Estimates for ideal, clean interfaces

| Formula | Functional | Remark | Work of separation W_sep [J m-2] |
|---|---|---|---|
| LaPd3 (100) deposited on Cd (0001) | ML-predicted r²SCAN+rVV10 | - | 2.65 |
| VB (001) deposited on Ba3Nb2O8 (01-12) | ML-predicted r²SCAN+rVV10 | this method failed a lab check: work of separation | 1.31 |
| Au (111)/TiB (210) stack | ML-predicted r²SCAN+rVV10 | this method has passed no lab check, and failed one on pairs that react | 2.88 |
| R-3 BiI3(0001) on Cmc21 Bi2SiO5(100) | ML-predicted r²SCAN+rVV10 | - | 0.26 |
| Cmcm InI(001) on C2/m ZnV2O6(001) | ML-predicted r²SCAN+rVV10 | - | 0.37 |
| FePt (100) deposited on Sc2Si2O7 (110) | ML-predicted r²SCAN+rVV10 | this method failed a lab check: work of separation | 1.02 |
| Bi2O2Se (101) deposited on BaMg2P2 (0001) | ML-predicted r²SCAN+rVV10 | - | 0.99 |
| GaAs (110) deposited on Ba2ZnN2 (001) | ML-predicted r²SCAN+rVV10 | - | 0.66 |
| SrSe (100) deposited on Ge (110) | ML-predicted r²SCAN+rVV10 | - | 0.51 |
| LuMg (111) deposited on trigonal La2O3 (0001) | ML-predicted r²SCAN+rVV10 | this method failed a lab check: work of separation | 1.55 |
| Ca (111)/LaInO3 (010) stack | ML-predicted r²SCAN+rVV10 | this method failed a lab check: a work of adhesion's change between two substrates | 3.53 |
| MgAg (110) deposited on tetragonal HfO2 (001) | ML-predicted r²SCAN+rVV10 | this method failed a lab check: work of separation | 1.08 |
| TiTc (100) deposited on PdAs2 (110) | ML-predicted r²SCAN+rVV10 | - | 3.48 |
| ThP (100) deposited on Fe2B (001) | ML-predicted r²SCAN+rVV10 | - | 2.91 |
| Al (001)/Mo-terminated Mo2B (001) stack | ML-predicted r²SCAN+rVV10 | this method has passed no lab check, and failed one on pairs that react | 4.21 |
| P4/mmm CuAu(101) on Pnma TiSi(210) | ML-predicted r²SCAN+rVV10 | - | 2.6 |
| P6222 TaGe2(0001) on Fm-3m Pd(111) | ML-predicted r²SCAN+rVV10 | - | 4.14 |
| WC (10-11) deposited on PdCoO2 (01-15) | ML-predicted r²SCAN+rVV10 | - | 3.53 |
| PtSi (011) deposited on Sn (101) | ML-predicted r²SCAN+rVV10 | - | 1.57 |
| Pt (100) deposited on Ta2GaC (0001) | ML-predicted r²SCAN+rVV10 | - | 6.97 |
| Pd2Si (10-10) deposited on RbCaF3 (110) | ML-predicted r²SCAN+rVV10 | this method failed a lab check: work of separation | 0.74 |
| LaCu2 (10-11) deposited on cubic NbN (100) | ML-predicted r²SCAN+rVV10 | - | 1.84 |
| LiNbO2 (0001) deposited on MgBe2N2 (0001) | ML-predicted r²SCAN+rVV10 | - | 0.92 |
| 6H SiC (0001)B deposited on hexagonal GaN (0001)A | ML-predicted r²SCAN+rVV10 | - | 6.28 |
| P63mc Ru7B3(10-10) on P63/mmc MnAs(10-11) | ML-predicted r²SCAN+rVV10 | - | 3.36 |
| Rh (110) deposited on Ag2GeS3 (100) | ML-predicted r²SCAN+rVV10 | this method failed a lab check: work of separation | 2.04 |
| ScPt (110) deposited on Pb (100) | ML-predicted r²SCAN+rVV10 | - | 1.53 |
| P4/mmm SrNb4O6(001) on I-42m Cu2CdSiTe4(001) | ML-predicted r²SCAN+rVV10 | this method failed a lab check: work of separation | 1.06 |
| P4/nmm InBi(001) on P4/mmm MnGa(001) | ML-predicted r²SCAN+rVV10 | - | 1.72 |
| Mg (10-10) deposited on RbSmS2 (10-14) | ML-predicted r²SCAN+rVV10 | this method failed a lab check: work of separation | 0.73 |
| P-4m2 AlGaAs2(100) [zincblende (110)] on Fm-3m MgSe(100) | ML-predicted r²SCAN+rVV10 | - | 0.71 |
| TiO (20-1) deposited on ZrRu (100) | ML-predicted r²SCAN+rVV10 | - | 3.49 |